Values estimated by a neural network.

* IrRuY$_4$ [C2/c, no. 15]: ML-r²SCAN imaginary part of the dielectric constant at a wavelength of 633 nm 16.2
* Al$_2$TaRh$_5$Ca$_2$ [P4/mbm, no. 127]: ML-r²SCAN imaginary part of the dielectric constant at a wavelength of 633 nm 15.7
* Sc$_7$GaSi$_3$Pd$_2$ [P1, no. 1]: ML-r²SCAN imaginary part of the dielectric constant at a wavelength of 633 nm 17.5
* GaTi$_3$Sb$_4$ [Pmmm, no. 47]: ML-r²SCAN imaginary part of the dielectric constant at a wavelength of 633 nm 20.6
* Al$_2$PdSr [Cmcm, no. 63]: ML-r²SCAN imaginary part of the dielectric constant at a wavelength of 633 nm 9.0
* Ag$_2$PB$_5$ [Cm, no. 8]: ML-r²SCAN+rVV10 imaginary part of the dielectric constant at a wavelength of 633 nm 9.6
* Zr$_2$CuGa$_4$Sr [R-3m, no. 166]: ML-r²SCAN imaginary part of the dielectric constant at a wavelength of 633 nm 21.7
* Bi$_7$Ga$_3$MgSr$_3$ [P4/mbm, no. 127]: ML-r²SCAN+rVV10 imaginary part of the dielectric constant at a wavelength of 633 nm 19.8
* Ni$_{17}$Zn$_2$K$_2$B$_2$As$_8$ [Pm, no. 6]: ML-r²SCAN imaginary part of the dielectric constant at a wavelength of 633 nm 16.1
* RuYSi [P-62m, no. 189]: ML-r²SCAN imaginary part of the dielectric constant at a wavelength of 633 nm 20.4
* ZnSc$_2$Zr$_9$N$_8$ [P4/mmm, no. 123]: ML-r²SCAN imaginary part of the dielectric constant at a wavelength of 633 nm 15.3
* TiVW [P-1]: ML-r²SCAN imaginary part of the dielectric constant at a wavelength of 633 nm 24.3
* NbMn$_5$HoGd$_3$ [C2/m, no. 12]: ML-r²SCAN imaginary part of the dielectric constant at a wavelength of 633 nm 18.5
* Au$_2$F [P-3m1, no. 164]: ML-r²SCAN imaginary part of the dielectric constant at a wavelength of 633 nm 4.7
* Ru$_6$Sc$_2$La [P6/mmm, no. 191]: ML-r²SCAN imaginary part of the dielectric constant at a wavelength of 633 nm 34.4
* Gd2AlN [R-3m]: ML-r²SCAN imaginary part of the dielectric constant at a wavelength of 633 nm 14.3